Estimates for ideal, clean interfaces

formula  theory  remark  work of separation [J/m²]
P-6m2 WC(10-10) on I4/mmm TiGa3(001)  ML-predicted r2SCAN+rVV10  -  3.98
R3m NiS(11-20) on Pna21 ZnGeN2(010)  ML-predicted r2SCAN+rVV10  this method failed a lab check: work of separation  1.51
Pm-3m TiTc(100) on F-43m GaAs(100)  ML-predicted r2SCAN+rVV10  this method failed a lab check: work of separation  3.35
ferroelectric orthorhombic HfO2(110)/orthorhombic P2O5(100)  ML-predicted r2SCAN+rVV10  -  0.82
cubic GaP(111)B/cubic Si(111)  ML-predicted r2SCAN+rVV10  -  2.32
tetragonal Ni2B(211)/hexagonal NiSb(10-10)  ML-predicted r2SCAN+rVV10  -  2.02
Immm Nb3B4(001) on Pm-3m Ba3SnO(111)  ML-predicted r2SCAN+rVV10  -  1.92
AuCu3-type TmIn3(100)/cubic RuAl(110)  ML-predicted r2SCAN+rVV10  -  3
C2/m Nb6C5(021) on Im-3m Nb(110)  ML-predicted r2SCAN+rVV10  -  4.17
film of Nb(110) on Nb-terminated Nb2AlC(0001) (211 MAX type)  ML-predicted r2SCAN+rVV10  this method has passed no lab check, and failed one on pairs that react  5.11
P4/mmm TiAlN2(001) [rock salt (100)] on Cmcm CaTi2O4(001)  ML-predicted r2SCAN+rVV10  -  2.37
film of Sc(0001) on VSi-terminated V3Si(001) (A15 type)  ML-predicted r2SCAN+rVV10  this method has passed no lab check, and failed one on pairs that react  3.76
Pm-3m PrCd(100) on Pm-3m KZnF3(100)  ML-predicted r2SCAN+rVV10  this method failed a lab check: work of separation  2.46
trigonal IrGe4(10-10)/orthorhombic Ag3Sn(100)  ML-predicted r2SCAN+rVV10  -  1.63
rhombohedral NiS(11-20)/CsCl-type PrCd(100)  ML-predicted r2SCAN+rVV10  -  3.49
Im-3m V(111) on P63/mmc Ho(10-11)  ML-predicted r2SCAN+rVV10  -  3.31
P63/mmc Re(0001) on P6222 TaGe2(10-11)  ML-predicted r2SCAN+rVV10  -  3.81
Fd-3m LaRh2(100) on P63/mmc Ti(0001)  ML-predicted r2SCAN+rVV10  -  4.25
Pm-3m TiRu(110) on C2/c Ta6S(100)  ML-predicted r2SCAN+rVV10  -  3.99
P4/mmm FePd(101) on I-42d AgInS2(101)  ML-predicted r2SCAN+rVV10  this method failed a lab check: work of separation  1.75
bcc Cs(100)/orthorhombic V3B4(110)  ML-predicted r2SCAN+rVV10  -  1.21
rhombohedral Y2C(0001)/tetragonal TiSb2(112)  ML-predicted r2SCAN+rVV10  -  2.43
trigonal BaMg2Bi2(0001)/orthorhombic Si2N2O(100)  ML-predicted r2SCAN+rVV10  -  1.77
tetragonal Ba2ZnN2(001)/rhombohedral Cs2O(0001)  ML-predicted r2SCAN+rVV10  -  0.24
Cmcm VB(010) on P213 PdGa(100)  ML-predicted r2SCAN+rVV10  -  3.47
hexagonal Ta2GaC(0001)/tetragonal TlInTe2(110)  ML-predicted r2SCAN+rVV10  this method failed a lab check: work of separation  2.49
hexagonal TaS2(0001)/tetragonal Cu2CdSiTe4(001)  ML-predicted r2SCAN+rVV10  this method failed a lab check: work of separation  0.48
Au(111) on Al-ended Nb2AlC(0001) (211 MAX structure)  ML-predicted r2SCAN+rVV10  this method has passed no lab check, and failed one on pairs that react  3.36
hexagonal Be(0001)/monoclinic Pd7Se2(001)  ML-predicted r2SCAN+rVV10  -  3.13
trigonal Ti3O(10-11)/hexagonal SrAs(10-10)  ML-predicted r2SCAN+rVV10  this method failed a lab check: work of separation  2.33
P6/mmm VB2(10-11) on Cmcm Y3Ge4(001)  ML-predicted r2SCAN+rVV10  -  2.66
orthorhombic V2C(111)/trigonal Ni2In3(10-10)  ML-predicted r2SCAN+rVV10  -  3.18